Surrogate-model predictions

Calculations on mobile interstitial Cu [+2] in ZnO (wurtzite) with surrogate r2SCAN yield a migration barrier of 0.54 eV.

With estimated r2SCAN, we obtain for the 0 state of interstitial Mo atoms in GeO2 (P42/mnm) (rutile) a rate-limiting migration barrier of 1.66 eV.

Calculations on He migration by the interstitial mechanism in Al2O3 (R-3c) (corundum, charge +2) with ML-estimated r2SCAN yield a long-range migration barrier of 2.46 eV.

Calculations on diffusing As interstitials in charge state +5 in orthorhombic YF3 with ML-estimated HSE06 yield an energy barrier for diffusion (excluding formation) of 2.34 eV.

With surrogate HSE06, we obtain for Be on interstitial sites with charge +2 in Y3Al5O12 (garnet) a kinetic barrier to long-range diffusion of 0.9 eV.

Calculations on diffusing Ti interstitials, q = 0 in SiC (P63mc) (4H) with surrogate r2SCAN yield a migration barrier of 2.64 eV.

Calculations on S in interstitial configuration in the +2 charge state in CdTe (zinc-blende) with ML-estimated HSE06 yield a migration barrier of 0.75 eV.

With ML-estimated HSE06, we obtain for Pt migration by the vacancy mechanism in Si (Fd-3m) (diamond-cubic, on Si's site, paired with a vacancy of Si, charge 0) a migration energy of 1.4 eV.